Machine-learning estimates, not calculations

{"compound": "TiRu(110) on top of LaPb3(110)", "method": "estimated r²SCAN+rVV10", "work of separation [J/m²]": 2.3}
{"compound": "AgMg(110)/Si-terminated Mo3Si(110) stack", "method": "estimated r²SCAN+rVV10", "remark": "this method has passed no lab check, and failed one on pairs that react", "work of separation [J/m²]": 2.1}
{"compound": "Co(0001)/ZrC(110) stack", "method": "estimated r²SCAN+rVV10", "remark": "this method has passed no lab check, and failed one on pairs that react", "work of separation [J/m²]": 4.3}
{"compound": "P63/mmc Co(0001) on R-3m KLaO2(0001)", "method": "estimated r²SCAN+rVV10", "remark": "this method failed a lab check: work of separation", "work of separation [J/m²]": 0.6}
{"compound": "SrZn2As2(10-11) on top of cubic CsPbBr3(100)", "method": "estimated r²SCAN+rVV10", "work of separation [J/m²]": 0.6}
{"compound": "Co(0001)/MoN(10−11) stack", "method": "estimated r²SCAN+rVV10", "remark": "this method has passed no lab check, and failed one on pairs that react", "work of separation [J/m²]": 3.4}
{"compound": "InGaO3(10-12) on top of AgScO2(01-12)", "method": "estimated r²SCAN+rVV10", "work of separation [J/m²]": 1.9}
{"compound": "I4/mmm In(101) on C2/m NbAs2(20-1)", "method": "estimated r²SCAN+rVV10", "work of separation [J/m²]": 1.5}
{"compound": "P-421m BaSe3(100) on F-43m GaSb(110)", "method": "estimated r²SCAN+rVV10", "work of separation [J/m²]": 0.5}
{"compound": "RbCl(100) on top of BAs(100)", "method": "estimated r²SCAN+rVV10", "work of separation [J/m²]": 0.4}
{"compound": "Pt3Ge(101) on top of MoSe2(0001)", "method": "estimated r²SCAN+rVV10", "remark": "this method failed a lab check: work of separation", "work of separation [J/m²]": 1.1}
{"compound": "Ti5Te4(110) on top of Ta2C(01-11)", "method": "estimated r²SCAN+rVV10", "work of separation [J/m²]": 1.8}
{"compound": "Pd(111) on top of Sr2Si(010)", "method": "estimated r²SCAN+rVV10", "remark": "this method failed a lab check: work of separation", "work of separation [J/m²]": 3.2}
{"compound": "InAs(110) on top of NdAlO3(11-20)", "method": "estimated r²SCAN+rVV10", "work of separation [J/m²]": 0.8}
{"compound": "Rh(110) on top of Cu3Au(110)", "method": "estimated r²SCAN+rVV10", "work of separation [J/m²]": 4.9}
{"compound": "P4/mmm TiAl(001) on I4/mcm Ta2Si(211)", "method": "estimated r²SCAN+rVV10", "work of separation [J/m²]": 4.7}
{"compound": "AgMg(110) on CaZrO3(001) (orthorhombic perovskite structure)", "method": "estimated r²SCAN+rVV10", "remark": "this method failed a lab check: a work of adhesion's change between two substrates", "work of separation [J/m²]": 1.3}
{"compound": "VN(100) on top of Ba2ZnN2(001)", "method": "estimated r²SCAN+rVV10", "remark": "this method failed a lab check: work of separation", "work of separation [J/m²]": 1}
{"compound": "Sr2Nb5O9(001) on top of Ti3AlN(100)", "method": "estimated r²SCAN+rVV10", "work of separation [J/m²]": 3.1}
{"compound": "V2B3(010) on top of K(110)", "method": "estimated r²SCAN+rVV10", "work of separation [J/m²]": 0.7}
{"compound": "Cmcm ScGe2(021) on Fd-3m Si(110)", "method": "estimated r²SCAN+rVV10", "remark": "this method failed a lab check: work of separation", "work of separation [J/m²]": 2.1}
{"compound": "PrBr3(10-10) on top of Mg4Ta2O9(0001)", "method": "estimated r²SCAN+rVV10", "work of separation [J/m²]": 0.4}
{"compound": "cubic GeTe(100) on top of CdSnAs2(100)", "method": "estimated r²SCAN+rVV10", "work of separation [J/m²]": 0.5}
{"compound": "NiAl(110) on top of HfS3(001)", "method": "estimated r²SCAN+rVV10", "remark": "this method failed a lab check: work of separation", "work of separation [J/m²]": 0.8}
{"compound": "P63/mmc Mg(0001) on Cmc21 Ge2ON2(100)", "method": "estimated r²SCAN+rVV10", "remark": "this method failed a lab check: work of separation", "work of separation [J/m²]": 3.1}
{"compound": "Pmmn RuB2(001) on P63/mmc PdTe(10-10)", "method": "estimated r²SCAN+rVV10", "work of separation [J/m²]": 2.4}
{"compound": "ThN(111) on top of Pd3S(111)", "method": "estimated r²SCAN+rVV10", "work of separation [J/m²]": 4.4}
{"compound": "Cu(001)/Ti-terminated Ti5Si3(0001) stack", "method": "estimated r²SCAN+rVV10", "remark": "this method has passed no lab check, and failed one on pairs that react", "work of separation [J/m²]": 3.6}
{"compound": "Fm-3m AgCl(100) on P4/nmm LaCuOSe(101)", "method": "estimated r²SCAN+rVV10", "work of separation [J/m²]": 0.9}
{"compound": "P6/mmm VB2(10-11) on P63/mmc Be(10-10)", "method": "estimated r²SCAN+rVV10", "work of separation [J/m²]": 3.1}
{"compound": "Cr3C2(001) on top of PdSi(111)", "method": "estimated r²SCAN+rVV10", "work of separation [J/m²]": 3.9}
{"compound": "Fm-3m Co2FeSi(110) on Fm-3m K2SnCl6(110)", "method": "estimated r²SCAN+rVV10", "remark": "this method failed a lab check: work of separation", "work of separation [J/m²]": 1}